# Neural-network predictions (not simulated directly)

[ML-DFT (r2SCAN)] Lu2FeN2 (space group I4/mmm, #139), (110) surface: WF = 2.9 eV
[ML-DFT (r2SCAN)] Ti2Co (space group P-3m1), (11-20) surface: WF = 4.2 eV